# A fitted model's guesses for real and hypothetical materials (not calculations)

orthorhombic Ag2Co2Ga (Immm) by ML-r2SCAN => largest principal value of ωp 6.12 eV
junction between Al0.6875Ga0.3125As0.5P0.5 and GaAs, (110) orientation, at the in-plane lattice constant of In0.1875Ga0.8125As by ML-HSE06 + spin-orbit coupling => predicted Eg(first layer) 1.83 eV